Estimated by a model fitted to DFT

m-HfO2, Re atom occupying a Hf site paired with a Sn_Hf substitution | estimated HSE06 (remark: shallow levels aren't counted) | +2/+1 charge-state transition energy above the VBM: 2.61 eV
alpha-Al2O3 (space group R-3c), Cu on the Al site paired with Ti at an Al site | ML-estimated HSE06 (remark: shallow levels aren't counted) | +1/0 thermodynamic level (from VBM): 1.06 eV
β-Si3N4, Be_Si-P_Si complex | ML-HSE06 (remark: shallow levels aren't counted) | +1/0 level relative to the VBM: 0.06 eV
InGaZnO4 (space group P2/m), nearest-neighbor pair of a Sc_Ga substitution and Na substituting for In, an ordered alloy | ML-predicted HSE06 (remark: shallow levels aren't counted) | -1/-2 thermodynamic level (from VBM): 0.94 eV
monoclinic ZrO2 (space group P21/c), Ta_Zr-Te_O pair | surrogate HSE06 (remark: shallow levels aren't counted) | 0/-1 charge-state transition energy above the VBM: 4.87 eV
A-type La2O3, missing O atom beside a C atom occupying an O site | ML-estimated HSE06 (remark: shallow levels aren't counted) | thermodynamic +6/+4 level above the valence band: 2.65 eV
diamond (C), F_C-Mn_i pair | ML-predicted HSE06 (remark: shallow levels aren't counted) | transition level above valence band (-1/-2): 4.97 eV
HfZrO4 (space group Pc), Al on Zr's site next to interstitial Be, an ordered alloy | ML-estimated HSE06 (remark: shallow levels aren't counted) | transition level for +1/-1 relative to the VBM: 4.75 eV